{"compound": "glassy GeO2–TiO2–La2O3–SiO2 (50 mol% GeO2, 26.7 mol% TiO2, 11.1 mol% La2O3, 12.2 mol% SiO2)", "method": "ML-r2SCAN+rVV10", "remark": "a learned potential made the glass", "mass density [g/cm3]": 4.42}
{"compound": "glassy Ta2O5-SiO2 (molar ratio 70.9:29.1)", "method": "ML-r2SCAN+rVV10", "remark": "a learned potential made the glass", "mass density [g/cm3]": 6.58}
{"compound": "glassy La46Se43As11", "method": "ML-r2SCAN+rVV10", "remark": "a learned potential made the glass", "mass density [g/cm3]": 5.90}
{"compound": "glassy Ta0.7Ca0.3O1.09N0.64", "method": "ML-r2SCAN+rVV10", "remark": "a learned potential made the glass", "mass density [g/cm3]": 7.26}
{"compound": "glassy SiO2–B2O3–Na2O (64.9 mol% SiO2, 19.6 mol% B2O3, 15.5 mol% Na2O)", "method": "ML-r2SCAN+rVV10", "remark": "a learned potential made the glass", "mass density [g/cm3]": 2.19}
{"compound": "glassy Ta2O5–BaO–GeO2–SiO2 (27.4 mol% Ta2O5, 47.1 mol% BaO, 17.8 mol% GeO2, 7.6 mol% SiO2)", "method": "ML-r2SCAN+rVV10", "remark": "a learned potential made the glass", "mass density [g/cm3]": 6.22}
{"compound": "amorphous Ge6Te76Se18", "method": "ML-r2SCAN+rVV10", "remark": "a learned potential made the glass", "mass density [g/cm3]": 5.44}
{"compound": "melt-quenched amorphous Zr56Hf44", "method": "ML-r2SCAN", "remark": "a learned potential made the glass", "mass density [g/cm3]": 9.68}
{"compound": "melt-quenched amorphous B30Fe20Ir50", "method": "ML-r2SCAN", "remark": "a learned potential made the glass", "mass density [g/cm3]": 14.29}
{"compound": "melt-quenched amorphous W73Si23B4", "method": "ML-r2SCAN", "remark": "a learned potential made the glass", "mass density [g/cm3]": 15.69}
{"compound": "glassy Te41P34As13Se12", "method": "ML-r2SCAN+rVV10", "remark": "a learned potential made the glass", "mass density [g/cm3]": 4.68}
{"compound": "glassy ZrO2–ZnO–SiO2 (63 mol% ZrO2, 25 mol% ZnO, 12 mol% SiO2)", "method": "ML-r2SCAN+rVV10", "remark": "a learned potential made the glass", "mass density [g/cm3]": 5.15}